Machine-learning estimates, not calculations

According to estimated r²SCAN+rVV10, Pm-3m PaIr3(100) on Fm-3m RbCl(100) (remark: this method failed a lab check: work of separation) has a separation work of 0.48 J/m2.
According to estimated r²SCAN+rVV10, the γ-Ni(100)/hexagonal Re(0001) interface has a separation work of 5.55 J/m2.
According to estimated r²SCAN+rVV10, P-6m2 MoP(10-10) on P-62m TaN(11-20) has a separation work of 1.29 J/m2.
At the estimated r²SCAN+rVV10 level, R-3m Bi(01-12) on Pnma BaI2(100) (remark: this method failed a lab check: work of separation) shows a separation work of 0.21 J/m2.
According to estimated r²SCAN+rVV10, the body-centered cubic Na(110)/cubic NaBr(100) interface (remark: this method failed a lab check: work of separation) has a separation work of 0.19 J/m2.
At the estimated r²SCAN+rVV10 level, the cubic BaNbO3(100)/Cu3Au-type VIr3(100) interface shows a separation work of 3.14 J/m2.
At the estimated r²SCAN+rVV10 level, the rhombohedral InSe(0001)/cubic CuBr(110) interface shows a separation work of 0.19 J/m2.
At the estimated r²SCAN+rVV10 level, the cubic MgAg(110)/trigonal HfTe2(0001) interface shows a separation work of 0.78 J/m2.
At the estimated r²SCAN+rVV10 level, the orthorhombic Ca3SiO(001)/cubic CdTe(110) interface shows a separation work of 1.28 J/m2.
According to estimated r²SCAN+rVV10, the B2 SmRh(111)/body-centered cubic Li(110) interface has a separation work of 2.02 J/m2.
At the estimated r²SCAN+rVV10 level, the palmierite-type Ba3V2O8(0001)/rhombohedral InF3(0001) interface shows a separation work of 0.52 J/m2.
According to estimated r²SCAN+rVV10, the cubic CoSi2(110)/hexagonal YSi2(10-10) interface has a separation work of 2.22 J/m2.
At the estimated r²SCAN+rVV10 level, Fd-3m Bi2Ir2O7(110) on I41/amd TiO2(101) (remark: this method failed a lab check: work of separation) shows a separation work of 1.41 J/m2.
According to estimated r²SCAN+rVV10, the anti-ThCr2Si2-type Gd2BiO2(103)/cubic MgAu(111) interface has a separation work of 1.19 J/m2.
At the estimated r²SCAN+rVV10 level, Mo(110) deposited on wolframite-type InTaO4(010) (remark: this method failed a lab check: a work of adhesion's change between two substrates) shows an ideal work of separation (W_sep) of 2.37 J/m2.
At the estimated r²SCAN+rVV10 level, the rhombohedral Ni3Se2(10-11)/tetragonal RbAgO(110) interface (remark: this method failed a lab check: work of separation) shows a separation work of 0.4 J/m2.
At the estimated r²SCAN+rVV10 level, the cubic FeCo(110)/cubic Nb3Al2C(110) interface shows a separation work of 3.79 J/m2.
At the estimated r²SCAN+rVV10 level, the hexagonal Cd(10-11)/tetragonal CuAl2(101) interface shows a separation work of 1.68 J/m2.
At the estimated r²SCAN+rVV10 level, the orthorhombic CuTe(001)/rhombohedral NaRhO2(0001) interface (remark: this method failed a lab check: work of separation) shows a separation work of 0.64 J/m2.
At the estimated r²SCAN+rVV10 level, the tetragonal YSi2(103)/wurtzite-stannite Cu2HgSiSe4(010) interface (remark: this method failed a lab check: work of separation) shows a separation work of 0.73 J/m2.
According to estimated r²SCAN+rVV10, Rh(111) deposited on CuAl2-type Ni2B(112) (remark: this method has passed no lab check, and failed one on pairs that react) has an ideal work of separation (W_sep) of 4.57 J/m2.
According to estimated r²SCAN+rVV10, the B2 YbIn(110)/hexagonal Mg(10-10) interface has a separation work of 1.61 J/m2.
At the estimated r²SCAN+rVV10 level, the orthorhombic NdBO3(100)/cubic SrO(100) interface shows a separation work of 0.81 J/m2.
At the estimated r²SCAN+rVV10 level, the orthorhombic Pt2Ge3(100)/orthorhombic BaPdS2(110) interface (remark: this method failed a lab check: work of separation) shows a separation work of 1.13 J/m2.